Throughout this document, values are a machine-learned model's estimates of what the named functional would produce, not calculations or measurements. Some random noise has been added.

Note on the nearest-neighbour pair of interstitial Sc and a single Au interstitial in Si (Fd-3m): neutral complex binding energy with ML-predicted HSE06 is about 1.66 eV.
What does ML-predicted r2SCAN give for the relaxed interfacial work of separation of a layer of Ag(111) on a substrate of Zr-ended aluminium diboride-type ZrB2(0001) with 6.6 C atoms per square nanometre sandwiched between them (remark: not checked against measurements)? 1.9 J/m2.
Here the relaxed separation work for ζ-Fe2N-type W2C(111) coated with Sb(0001), with 8.2 atoms of S per square nanometre at the boundary (remark: this method has passed no lab check, and failed one on pairs that react) is given by ML-predicted r2SCAN+rVV10 as about 0.3 J/m².
Estimated segregation energy (final minus initial energy as the dopant leaves the semiconductor interior for the best interface site) for an interface between NbN and Si(001) containing an extra F atom between lattice sites (remark: an idealized interface) (ML-predicted r2SCAN): -1.2 eV.
The ML-predicted HSE06 number for the pairing energy (isolated neutral defects minus neutral pair, positive if bound) of AlN (P63mc) containing the Si-on-N substitution and an extra Au atom between lattice sites as nearest neighbours is about 3.13 eV.
Q: What is the ML-predicted r2SCAN segregation energy (negative when the best interface site is more stable than a site inside the semiconductor) for the Bi-on-Si substitution sitting between the SrGe (relaxed from COD 2311053) film and the Si(110) surface (remark: an idealized interface)? A: about -1.63 eV.
The ML-predicted HSE06 number for the attachment energy (one extra neutral interstitial joining a neutral cluster, positive if bound) of the complex formed when one H atom in an interstitial position joins the Ge3V complex in silicon is 2.63 eV.
Using ML-predicted HSE06, we find that the binding energy (neutral pair relative to its separate neutral parts, positive if bound) for the Ag interstitial directly beside an extra Mn atom between lattice sites in HfZrO4 is 0.6 eV.
Next is Pd(111) bonded to α-MoB-type MoB(112) with 3.5 Si atoms per square nanometre in between (remark: not checked against measurements), where ML-predicted r2SCAN puts the work of separation after relaxation at 2.76 J/m².
For a system consisting of Bi occupying one Si site at the interface of Ti2AlN on Si(001) (remark: an idealized interface), the ML-predicted r2SCAN interface segregation energy is about -1.3 eV.
Method: ML-predicted HSE06; property: binding energy; structure: the Ag_i defect next to Zr at a site normally held by Ge in germanium (remark: all defects neutral); value: 2.2 eV.
